Machine-learning estimates, not calculations

Calculations on a tetragonal HfH₂ (101)/orthorhombic AlGaN₂ (100) [wurtzite (11-20)] junction with ML-predicted r²SCAN+rVV10 (remark: this method failed a lab check: work of separation) yield a work per unit area to separate the interface into two free surfaces of 1.97 J m-2.

Calculations on a hexagonal TaB₂ (10-12)/cubic BeS (100) junction with ML-predicted r²SCAN+rVV10 (remark: this method failed a lab check: work of separation) yield a work per unit area to separate the interface into two free surfaces of 1.9 J m-2.